Machine-learning estimates, not calculations

Task: estimate the estimated HSE result for the Fe_Al-Zr_Al associate in α-aluminum oxide.
Answer: binding energy (positive if they attract) (Fe_Al(-1) + Zr_Al(-1) → Fe_Al–Zr_Al(-2)) 0.97 eV

Task: estimate the estimated HSE result for the Si_C-Te_Si associate in 4H-silicon carbide (P63mc).
Answer: binding energy (positive if they attract) (between neutral defects) 0.72 eV

Task: estimate the surrogate HSE result for the Be_Al-K_i associate in wurtzite aluminum nitride (P63mc).
Answer: binding energy (positive if they attract) (between neutral defects) 5.72 eV

Task: estimate the ML-HSE result for a complex of interstitial Mn and interstitial vanadium in diamond cubic silicon (Fd-3m).
Answer: binding energy (positive if they attract) (Fermi level at the valence band's top) -0.2 eV